Machine-learning estimates, not calculations

We ran surrogate r²SCAN+rVV10 on Cmcm Y3Ge4(001) on P-3m1 Ta2C(10-10) and found that its interface separation energy is 3.4 J/m2.